amorphous Ge₁₄As₄₇S₃₉ was studied in ML-r2SCAN+rVV10 (remark: a learned potential made the glass), where its per-atom formation energy equals -0.1 eV per atom.

Within ML-r2SCAN+rVV10, amorphous (Ta₂O₅)₀.₄₀₉(La₂O₃)₀.₁₈₃(Nb₂O₅)₀.₁₄₈(HfO₂)₀.₂₆₁ (remark: a learned potential made the glass) is found to have a per-atom formation energy of -3.3 eV per atom.